Provenance: each value below was estimated by a machine-learned model emulating the named method, and none was calculated or measured. Some random noise has been added.

The binding energy (drop in energy from two distant neutral defects to one neutral pair) obtained with ML-HSE06 for one W atom in an interstitial position in the first coordination shell of Nb at a site normally held by Si in SiGe, ordered as zinc blende (the real alloy is random) is about 1.55 eV.
We report the ML-HSE06 pair binding energy (neutral charge states, negative if unbound) for the 1NN complex of Mn at an interstitial site with a single Fe interstitial in germanium as 2.15 eV.
For a system consisting of a single Pd interstitial directly beside the Pt_Si substitutional defect in SiGe, ordered as zinc blende (the real alloy is random), the ML-HSE06 pair binding energy (neutral charge states, negative if unbound) is 1.1 eV.
Applied to an extra H atom between lattice sites trapped by a cluster of three Al substituted next to a vacancy in Ge, ML-HSE06 gives the attachment energy (one extra neutral interstitial joining a neutral cluster, positive if bound) as 1.88 eV.
Modelling the S-on-Ge substitution in the first coordination shell of the Cu interstitial in SiGe, ordered as zinc blende (the real alloy is random) with ML-HSE06, one finds that the neutral-pair binding energy is 1.1 eV.
ML-HSE06 predicts the pairing energy (isolated neutral defects minus neutral pair, positive if bound) for SiGe containing substitutional Pd on the Ge site and an extra Cu atom between lattice sites as nearest neighbours to be 1.5 eV.
The complex binding energy (sum of the two neutral formation energies minus that of the neutral pair) that ML-HSE06 assigns to the Sb_Ge substitutional defect immediately neighbouring Sr occupying one Ge site in Ge (Fd-3m) is 1.85 eV.
